A fitted model's guesses for materials that may not exist (not simulated directly):

Q: What does ML-r2SCAN+rVV10 give for cubic NaBr(100) on rhombohedral CuFeO₂(01-12) (remark: this method failed a lab check)?
A: The work of separation (WoS) is 0.43 J m-2.

Task: estimate the ML-r2SCAN+rVV10 result for tetragonal BaMoO₄(001) on tetragonal NbAs(001) (remark: this method failed a lab check).
Answer: work of separation (WoS) 2.26 J m-2

Task: estimate the ML-r2SCAN+rVV10 result for tetragonal InGaSb₂(100) [zincblende (110)] on monoclinic LuTaO₄(010) (remark: this method failed a lab check).
Answer: work of separation (WoS) 0.30 J m-2

Q: What does ML-r2SCAN+rVV10 give for Fm-3m Pt(111) on Im-3m Cr(110), fit 2 (remark: this method failed a lab check)?
A: The work of separation (WoS) is 5.48 J m-2.

Q: What does ML-r2SCAN+rVV10 give for cubic Si(110) on monoclinic Ga₂Se₃(010) (remark: this method failed a lab check)?
A: The work of separation (WoS) is 1.79 J m-2.

Task: estimate the ML-r2SCAN+rVV10 result for orthorhombic Cu₃Sn(100) on rhombohedral SrNiF₆(10-10) (remark: this method failed a lab check).
Answer: work of separation (WoS) 1.55 J m-2

Task: estimate the ML-r2SCAN+rVV10 result for P-6m2 WC(10-10) on Pnma SrGd2O4(001) (remark: this method failed a lab check).
Answer: work of separation (WoS) 1.43 J m-2

Q: What does ML-r2SCAN+rVV10 give for α-Al(100) on tetragonal RbN₃(112), coincidence cell 4 (remark: this method failed a lab check)?
A: The work of separation (WoS) is 0.41 J m-2.

Task: estimate the ML-r2SCAN+rVV10 result for Cmcm TiSi2(010) on R-3m Bi(01-12), fit 4 (remark: this method failed a lab check).
Answer: work of separation (WoS) 1.46 J m-2

Task: estimate the ML-r2SCAN+rVV10 result for cubic GaP(110) on hexagonal Mg(10-10), coincidence cell 4 (remark: this method failed a lab check).
Answer: work of separation (WoS) 1.20 J m-2

Task: estimate the ML-r2SCAN+rVV10 result for NaCl-type NdSb(100) on low-BaSi₂O₅(100) (remark: this method failed a lab check).
Answer: work of separation (WoS) 0.33 J m-2

Q: What does ML-r2SCAN+rVV10 give for hexagonal ZrNi₃(10-10) on monoclinic TiO(001) (remark: this method failed a lab check)?
A: The work of separation (WoS) is 3.22 J m-2.

Q: What does ML-r2SCAN+rVV10 give for C2/m Ta2Te3(20-1) on P-6m2 MoP(10-11) (remark: this method failed a lab check)?
A: The work of separation (WoS) is 1.15 J m-2.

Task: estimate the ML-r2SCAN+rVV10 result for P4/nmm AcOCl(001) on P-62m CaAgAs(0001) (remark: this method failed a lab check).
Answer: work of separation (WoS) 0.50 J m-2

Q: What does ML-r2SCAN+rVV10 give for trigonal La₂O₃(0001) on rhombohedral RbLuS₂(0001) (remark: this method failed a lab check)?
A: The work of separation (WoS) is 0.21 J m-2.

Q: What does ML-r2SCAN+rVV10 give for hexagonal GaN(11-20) on orthorhombic perovskite BaTiO₃(100) (remark: this method failed a lab check)?
A: The work of separation (WoS) is 2.40 J m-2.

Q: What does ML-r2SCAN+rVV10 give for face-centered cubic Ag(100) on cubic Xe(110) (remark: this method failed a lab check)?
A: The work of separation (WoS) is 0.22 J m-2.

Task: estimate the ML-r2SCAN+rVV10 result for cubic Rb₃AuO(100) on β-Mg₂Si(111) (remark: this method failed a lab check).
Answer: work of separation (WoS) 1.02 J m-2

Q: What does ML-r2SCAN+rVV10 give for tetragonal YSi₂(001) on orthorhombic CaSc₂O₄(001) (remark: this method failed a lab check)?
A: The work of separation (WoS) is 1.15 J m-2.

Task: estimate the ML-r2SCAN+rVV10 result for antifluorite Ir₂P(100) on TiO₂(100) [P4₂/mnm], coincidence cell 3 (remark: this method failed a lab check).
Answer: work of separation (WoS) 1.67 J m-2

Task: estimate the ML-r2SCAN+rVV10 result for Pm-3m TbHg(100) on Pnma ThS2(011) (remark: this method failed a lab check).
Answer: work of separation (WoS) 2.07 J m-2

Task: estimate the ML-r2SCAN+rVV10 result for Fm-3m Ir(111) on P21/c As2S3(010) (remark: this method failed a lab check).
Answer: work of separation (WoS) 1.83 J m-2

Task: estimate the ML-r2SCAN+rVV10 result for cubic NaBr(100) on orthorhombic Si₂N₂O(100) (remark: this method failed a lab check).
Answer: work of separation (WoS) 1.05 J m-2

Q: What does ML-r2SCAN+rVV10 give for rhombohedral KPrTe₂(0001) on rhombohedral Al₂O₃(01-12) (remark: this method failed a lab check)?
A: The work of separation (WoS) is 0.27 J m-2.